ML-r2SCAN+U predicts that Sr$_{2}$CrZrO$_{6}$ in #225 has a bulk modulus of 181 GPa.

ML-r2SCAN gives Cu$_{4}$Bi$_{2}$O in #139 a bulk modulus of 81 GPa.